Estimates for ideal, clean interfaces

[ML-estimated r2SCAN+rVV10] hexagonal Nb2GaC(0001) deposited on orthorhombic BaPd(010): ideal work of separation = 2.03 J m⁻²